Estimated by a model fitted to DFT

ML-predicted hybrid DFT (HSE06) run on α-alumina, K–K defect pair (K_Al–Kᵢ) finished: association energy (isolated defects minus complex) for K_Al²⁻ + Kᵢ⁺ ⇌ (K_Al–Kᵢ)⁻ = 1.3 eV
estimated hybrid DFT (HSE06) run on 4H-silicon carbide, Be–Cl defect pair (Be_Si–Clᵢ) finished: association energy (isolated defects minus complex) for Be_Si⁰ + Clᵢ⁺ ⇌ (Be_Si–Clᵢ)⁺ = 2.25 eV
ML-predicted hybrid DFT (HSE06) run on monoclinic zirconia in P2₁/c, #14, Ba–Hf defect pair (Ba_Zr–Hf_Zr) finished: association energy (isolated defects minus complex) for Fermi level at the host's own trapped hole's level = -0.06 eV
ML-hybrid DFT (HSE06) run on diamond cubic Si in Fd-3m, N on Si's site next to interstitial Na (remark: shallow levels aren't counted) finished: (+/0) thermodynamic transition level above the valence band edge = 0.07 eV
ML-estimated DFT (r2SCAN) run on polar orthorhombic hafnium oxide, vacancy-assisted diffusion of substitutional N on O sites, q = -1 finished: migration barrier = 2.75 eV
ML-hybrid DFT (HSE06) run on alpha-quartz SiO2 in P3221, C on O's site next to Nb on Si's site (remark: shallow levels aren't counted) finished: (0/-) thermodynamic transition level above the valence band edge = 4.54 eV
ML-estimated hybrid DFT (HSE06) run on wurtzite GaN in P63mc, W on Ga's site next to interstitial Na (remark: shallow levels aren't counted) finished: (+/0) thermodynamic transition level above the valence band edge = 3 eV